Estimated by a model fitted to DFT

{"compound": "cubic GaAs", "system": "substitutional Ag on the Ga site and Y on the Ga sublattice on neighbouring sites", "method": "surrogate HSE06", "charge-conserving binding energy for Ag_Ga(0) + Y_Ga(0) → Ag_Ga–Y_Ga(0) [eV]": 0.09}
{"compound": "TiO2", "space_group": "I41/amd", "system": "Fe_Ti-V_Ti pair, q = -3, anatase", "method": "ML-HSE06", "long-range migration barrier [eV]": 2.31}
{"compound": "3C-SiC", "system": "Sc at a C site beside B at a Si site", "method": "ML-HSE06", "binding energy when E_F lies at the conduction band's bottom [eV]": 1.08}
{"compound": "HfZrO4", "space_group": "Pc", "system": "Al on Hf's site next to interstitial Co, an ordered alloy", "method": "estimated HSE06", "remark": "shallow levels aren't counted", "position of the +4/+3 level above the VBM [eV]": 0.58}
{"compound": "MgO", "space_group": "Fm-3m", "system": "first-neighbour pair formed by the O vacancy and F at a site normally held by O", "method": "ML-estimated HSE06", "remark": "shallow levels aren't counted", "transition level above valence band (+2/+1) [eV]": 3.3}
{"compound": "beta-Ga2O3", "system": "Si on O's site next to Y on Ga's site", "method": "ML-HSE06", "remark": "shallow levels aren't counted", "-1/-2 level relative to the VBM [eV]": 3.84}
{"compound": "germanium", "system": "substitutional O on the Ge sublattice next to Si replacing a Ge atom", "method": "ML-predicted HSE06", "remark": "shallow levels aren't counted", "location of ε(+1/0) above the valence band edge [eV]": 0.22}
{"compound": "rhombohedral LaAlO3", "system": "1NN complex of substitutional Si on the Al site with one Be atom in place of a host La atom", "method": "ML-estimated HSE06", "remark": "shallow levels aren't counted", "transition level above valence band (+2/+1) [eV]": 0.45}